Estimated by a model fitted to DFT

Q: What does estimated r2SCAN+rVV10 give for CaMg$_2$As$_2$(10$\bar{1}$1) grown on La$_2$GeI$_2$(0001)?
A: The separation work is 0.3 J m⁻².

Q: What does estimated r2SCAN+rVV10 give for NiAs(10$\bar{1}$0) grown on Au(110)?
A: The separation work is 1.7 J m⁻².

Task: estimate the estimated r2SCAN+rVV10 result for ZrMo$_2$(111) grown on LaRu$_2$(111).
Answer: separation work 4.9 J m⁻²

Task: estimate the estimated r2SCAN+rVV10 result for R-3m CuCrO2(1-102) on F-43m ZnTe(100).
Answer: separation work 0.8 J m⁻²

Task: estimate the estimated r2SCAN+rVV10 result for NdMg$_2$(100) grown on BaSnO$_3$(110) (remark: this method failed a lab check: work of separation).
Answer: separation work 3 J m⁻²

Task: estimate the estimated r2SCAN+rVV10 result for AlB$_2$(0001) grown on Ti$_3$Ge(101).
Answer: separation work 4.7 J m⁻²

Q: What does estimated r2SCAN+rVV10 give for RbNdSe$_2$(10$\bar{1}$4) grown on TeO$_2$(101)?
A: The separation work is 0.7 J m⁻².

Q: What does estimated r2SCAN+rVV10 give for MoN(10$\bar{1}$0) grown on c-BN(100) (remark: this method failed a lab check: work of separation)?
A: The separation work is 2.3 J m⁻².